# A fitted model's guesses for possibly hypothetical materials (not simulated directly)

crystal, symmetry, case, method, remark, result
CaSnO3, I41/a, "interstitial H, in the growth that favours it most", ML-r²SCAN with HSE06 band edges, further charges may be stable, midgap formation energy -0.10 eV
triclinic Sn2ZnSiTe4, P1, "V_Sn center, at the chemical potential limit most favorable to the defect", ML-r²SCAN+rVV10 with HSE06 band edges, further charges may be stable, midgap formation energy -0.09 eV
trigonal Sr3Ga3SbSi2O14, P321, "Na_Sr center, at the chemical potential limit most favorable to the defect", ML-r²SCAN with HSE06 band edges, further charges may be stable, midgap formation energy 0.59 eV
Li2TaNbO4, Pm, interstitial H, "an ML model of the study of a defect (r²SCAN+rVV10, against HSE06's band edges)", further charges may be stable, "E_form (mid-gap Fermi level, growth conditions favoring the defect) 2.40 eV"
monoclinic LuY3O6, C2, "Zn_Lu center, at the chemical potential limit most favorable to the defect", ML-r²SCAN with HSE06 band edges, further charges may be stable, midgap formation energy 0.75 eV
tetragonal AgGa3As2Se2, P-4m2, "Co_Ga center, at the chemical potential limit most favorable to the defect", ML-r²SCAN with HSE06 band edges, further charges may be stable, midgap formation energy 0.96 eV
Y3InSe6, Cmc21, "interstitial In, in the growth that favours it most", ML-r²SCAN with HSE06 band edges, further charges may be stable, midgap formation energy 1.76 eV
rhombohedral KPrCdS3, R3m, "H_i center, at the chemical potential limit most favorable to the defect", ML-r²SCAN+rVV10 with HSE06 band edges, further charges may be stable, midgap formation energy 1.36 eV
triclinic La2Gd2S3N2, P-1, "S_N center, at the chemical potential limit most favorable to the defect", ML-r²SCAN+rVV10 with HSE06 band edges, further charges may be stable, midgap formation energy 0.64 eV
monoclinic ZnAlF5, C2/c, "Mg_Al center, at the chemical potential limit most favorable to the defect", ML-r²SCAN with HSE06 band edges, further charges may be stable, midgap formation energy -0.62 eV
orthorhombic ordered PbZr0.2Ti0.8O3, Cmm2, "La_Zr center, at the chemical potential limit most favorable to the defect", ML-r²SCAN with HSE06 band edges, further charges may be stable, midgap formation energy 0.79 eV
TiPtSi, F-43m, "Ti vacancy, in the growth that favours it most", ML-r²SCAN with HSE06 band edges, further charges may be stable, midgap formation energy 2.34 eV
LaAl2SiAs7S3, Immm, "Te on As's site, in the growth that favours it most", ML-r²SCAN+rVV10 with HSE06 band edges, further charges may be stable, midgap formation energy 0.95 eV
Ga2TeSe2, Cc, "interstitial Te, in the growth that favours it most", ML-r²SCAN+rVV10 with HSE06 band edges, further charges may be stable, midgap formation energy 2.12 eV
orthorhombic antiperovskite Ca3SiO, Pnma, "La_Ca center, at the chemical potential limit most favorable to the defect", ML-r²SCAN with HSE06 band edges, further charges may be stable, midgap formation energy 0.35 eV
triclinic CaBi6V4S20, P-1, "Cl_S center, at the chemical potential limit most favorable to the defect", ML-r²SCAN with HSE06 band edges, further charges may be stable, midgap formation energy 0.14 eV